ML-r2SCAN+U predicts that MgMnF6 in P321 has an effective mass of a hole (m*h) of 12 m_e.
ML-r2SCAN predicts that yttrium tantalate (YTaO4) in I41/a has an effective mass of a hole (m*h) of 2.7 m_e.
ML-r2SCAN+rVV10 predicts that HgBe2Se2S in Cmc21 has an effective mass of a hole (m*h) of 0.8 m_e.
ML-r2SCAN gives BaCaBr4O12 in Pm an effective mass of a hole (m*h) of 8 m_e.
ML-r2SCAN predicts that Sr3CdTa2O9 in C2 has an effective mass of a hole (m*h) of 2.1 m_e.
ML-r2SCAN predicts that Rb2Y3BO4N2 in R-3m has an effective mass of a hole (m*h) of 2.6 m_e.
ML-r2SCAN+rVV10 gives C14H26AuO20S2 in P-1 an effective mass of a hole (m*h) of 12 m_e.
ML-r2SCAN+U predicts that Fe3OsO7 in P-1 has an effective mass of a hole (m*h) of 3 m_e.